These calculated values have been blurred a little, so none is exact

approximate HSE06 gives a nearest-neighbor pair of interstitial hydrogen and phosphorus in place of one silicon atom in 4H-SiC a binding energy (attraction positive) for P_Si(+1) + H_i(-1) → P_Si–H_i(0) of 0.41 eV.